Estimated by a model fitted to DFT

Re (0001)/V2O5 (001) by ML-r2SCAN+rVV10 (remark: this method failed a lab check: a work of adhesion's change between two substrates) → work of separation 1.5 J/m²